LaCu3O6 (R3)
functional: ML-r2SCAN meta-GGA
predicted band-gap energy: 0.64 eV

RuBa2H6 (Fm-3m)
functional: ML-r2SCAN meta-GGA
ε_inf: 4.23

Ti host with Cd solute at T = 700 K
functional: ML-r2SCAN meta-GGA
segregation free energy at grain boundaries (ΔF_seg): -0.26 eV

MgAg2O2 (P-3m1)
functional: ML-r²SCAN, from the Fermi surface
average Drude plasma frequency: 2.76 eV